Task: estimate the ML-r2SCAN+rVV10 result for CoSn (10-10)/ScAl3 (111) (remark: this method failed a lab check).
Answer: ideal work of separation (W_sep) 2.7 J/m^2

Task: estimate the ML-r2SCAN+rVV10 result for the Pt (001)/IrSi (011) interface (remark: this method failed a lab check).
Answer: separation work 4.1 J/m^2